ML-DFT (r2SCAN) predicts that Fe4Mo3Au9 in Pmmm has a B_0 of 167 GPa.